Properties predicted by machine learning for materials that may not exist:

a-Sm0.7Al0.3O1.5/Si heterojunction by ML-r²SCAN with hybrid band edges (remark: a learned potential made the glass; this method failed a lab check; 4f levels left out) → electron barrier 1.81 eV
a-AlO0.6N0.6/SiGe heterojunction by ML-r²SCAN with hybrid band edges (remark: a learned potential made the glass; this method failed a lab check) → electron barrier 1.49 eV
amorphous Lu0.6Ca0.4O0.79N0.34 on GaN by ML-r²SCAN with hybrid band edges (remark: a learned potential made the glass; this method failed a lab check) → electron barrier 0.70 eV
a-Si0.7Nb0.3O2.15/1L-WS2 heterojunction by ML-r²SCAN with hybrid band edges (remark: a learned potential made the glass; this method failed a lab check) → electron barrier 0.90 eV